These calculated values have been blurred a little, so none is exact

compound & space group & system & functional & remark & result \\
\hline
baddeleyite (ZrO2) & - & Ge on Zr's site next to a vacancy of O & approximate HSE06 & - & binding energy (attraction positive) for Ge_Zr(-2) + v_O(0) → Ge_Zr–v_O(-2) 0.58 eV \\
hafnon, HfSiO4 & - & Y_Hf-H_i pair & approximate HSE06 & - & binding energy with pair and constituents neutral 6.48 eV \\
rutile GeO2 & P42/mnm & As substituting for Ge paired with Sb at a Ge site & approximate HSE06 & - & energy gain upon As_Ge(+1) + Sb_Ge(+1) → As_Ge–Sb_Ge(+2) -0.21 eV \\
α-quartz SiO2 & - & nearest-neighbour pair of the F_i defect and the Ge_Si substitutional defect & approximate HSE06 & Ge_Si–F_i(+1) can rearrange into a lower defect; Ge_Si–F_i can rearrange into a lower defect; F_i(+1) can rearrange into a lower defect; F_i can rearrange into a lower defect & binding energy (positive if they attract) (Ge_Si(0) + F_i(+1) → Ge_Si–F_i(+1)) 0 eV \\